Learned estimates of DFT results

With ML-r²SCAN+rVV10 on a learned potential's paths, we obtain for Au migration by the interstitial mechanism in Ba3SrDy4CuTe12Au3 [P1] (charge: 1, path: the easiest) an E$_{mig}$ of 0.47 eV.
With ML-HSE06, on the structure from r²SCANh, we obtain for CdTiO$_{3}$ (cadmium titanate) [No. 62] an ε$_{∞}$ (HSE06) of 5.76.
With ML-r²SCAN with HSE06 band edges, we obtain for the point defect Li$_{i}$ in VCu$_{2}$RbSe$_{4}$ [No. 40] (remark: further charges may be stable) a (1+/0) charge transition level above the VBM of 1.19 eV.
With ML-r²SCAN+rVV10 with HSE06 band edges, we obtain for the Ba$_{3}$In$_{2}$O$_{6}$(001)/Li$_{2}$Se(110) heterojunction a valence band lineup (Ba$_{3}$In$_{2}$O$_{6}$ measured from Li$_{2}$Se) of -1.06 eV.
Calculations on S-Te-Si-Sb glass (27 at.% Te, 11 at.% Si and 10 at.% Sb, balance S) with an ML model of a learned potential yield a mass density of 3.62 g/cm^3.
Calculations on Ge-Zr-Hf-O glass (cation ratio Ge:Zr:Hf = 48:33:19) with ML-r²SCAN+rVV10 (remark: a learned potential made the glass) yield a per-atom formation energy of -2.72 eV/atom.
With ML-r²SCAN+rVV10 with HSE06 band edges, we obtain for the TiC(100)/1L-GaSe contact (remark: this method failed a lab check) an n-type Schottky barrier height of 1.04 eV.
Calculations on MoTaCsO$_{6}$ [No. 46] with ML-r2SCAN yield a formation enthalpy of -2.61 eV/atom.